# Estimates from a network trained on simulations for materials that may not exist (not calculations)

We ran ML-r2SCAN+rVV10 on CuGe3O4 (space group R-3m) and found that its G is 22.3 GPa.
We ran ML-r²SCAN on Sc2Ga2Co8Ir (space group Cmcm) and found that its estimated band gap is 0.00 eV.
We ran ML-r2SCAN with hybrid band edges on the interface between BeO and InGaAs2 (remark: a learned potential made the glass; this method failed a lab check) and found that its ΔEc (insulator relative to the semiconductor) is 4.26 eV.
When Ho2O2(SO4) (space group C2/c) is calculated with ML-HSE (remark: 4f levels left out), the estimated band gap is 7.22 eV.